Estimates for ideal, clean interfaces

With ML-estimated r2SCAN+rVV10, we obtain for a cubic NbN(100)/AlF3(01-12) stack (remark: this method failed a lab check: work of separation) an interface separation energy of 0.67 J m⁻². With ML-estimated r2SCAN+rVV10, we obtain for a HfSi2(010)/TlBiS2(10-11) stack (remark: this method failed a lab check: work of separation) an interface separation energy of 1.53 J m⁻². With ML-estimated r2SCAN+rVV10, we obtain for P63/mmc Mg(10-11) on P42/ncm AuBr(001) (remark: this method failed a lab check: work of separation) an interface separation energy of 0.78 J m⁻². Calculations on Au(111) on KBr(110) (rock salt structure) with ML-estimated r2SCAN+rVV10 (remark: this method failed a lab check: a work of adhesion's change between two substrates) yield a work of interfacial separation per unit area of 0.48 J m⁻². Calculations on a BaZrN2(001)/cubic CdSe(110) stack with ML-estimated r2SCAN+rVV10 yield an interface separation energy of 0.77 J m⁻². Calculations on Im-3m K(111) on R-3m KPrO2(0001) with ML-estimated r2SCAN+rVV10 (remark: this method failed a lab check: work of separation) yield an interface separation energy of 0.29 J m⁻². With ML-estimated r2SCAN+rVV10, we obtain for a Ni3Ge(111)/Pb(100) stack an interface separation energy of 1.87 J m⁻². Calculations on a Pt2Si(101)/RbLuSe2(11-20) stack with ML-estimated r2SCAN+rVV10 (remark: this method failed a lab check: work of separation) yield an interface separation energy of 1.12 J m⁻². Calculations on a LaH2(111)/NbB(010) stack with ML-estimated r2SCAN+rVV10 yield an interface separation energy of 2.57 J m⁻². With ML-estimated r2SCAN+rVV10, we obtain for an Al(100)/Ir2P(111) stack an interface separation energy of 3.83 J m⁻². Calculations on P-43m Cu3TaSe4(100) on I-4 Cu2ZnSnS4(001) with ML-estimated r2SCAN+rVV10 yield an interface separation energy of 1.22 J m⁻². With ML-estimated r2SCAN+rVV10, we obtain for an Y3Ge5(001)/tetragonal GeO2(100) stack (remark: this method failed a lab check: work of separation) an interface separation energy of 0.92 J m⁻². With ML-estimated r2SCAN+rVV10, we obtain for an Au(111)/NiWO4(120) stack (remark: this method failed a lab check: work of separation) an interface separation energy of 0.71 J m⁻². Calculations on a CrSb(0001)/BiPO4(0001) stack with ML-estimated r2SCAN+rVV10 (remark: this method failed a lab check: work of separation) yield an interface separation energy of 1.73 J m⁻². With ML-estimated r2SCAN+rVV10, we obtain for an Ag2BaSnS4(100)/RbLaO2(10-14) stack an interface separation energy of 0.48 J m⁻². With ML-estimated r2SCAN+rVV10, we obtain for the interface between Hf(0001) and scheelite-type BaWO4(101) (remark: this method failed a lab check: a work of adhesion's change between two substrates) a work of interfacial separation per unit area of 0.89 J m⁻². Calculations on P63/mmc NiSb(10-11) on Pnma CaSc2O4(100) with ML-estimated r2SCAN+rVV10 (remark: this method failed a lab check: work of separation) yield an interface separation energy of 1.11 J m⁻². With ML-estimated r2SCAN+rVV10, we obtain for a Zr3Ge(100)/CrB4(100) stack an interface separation energy of 5.39 J m⁻². With ML-estimated r2SCAN+rVV10, we obtain for an InPO4(112)/SnO2(100) stack an interface separation energy of 0.64 J m⁻². With ML-estimated r2SCAN+rVV10, we obtain for Fm-3m Yb(111) on Fm-3m RbCl(100) (remark: this method failed a lab check: work of separation) an interface separation energy of 0.24 J m⁻². Calculations on a TiH2(101)/Ta3AlC2(0001) stack with ML-estimated r2SCAN+rVV10 yield an interface separation energy of 4.29 J m⁻². Calculations on an Au2O3(010)/Ta3N5(001) stack with ML-estimated r2SCAN+rVV10 yield an interface separation energy of 3.49 J m⁻². Calculations on a NbRh3(100)/Ti2C(100) stack with ML-estimated r2SCAN+rVV10 yield an interface separation energy of 4.28 J m⁻². Calculations on a Ta3AlC2(0001)/FeRh(100) stack with ML-estimated r2SCAN+rVV10 yield an interface separation energy of 4.69 J m⁻².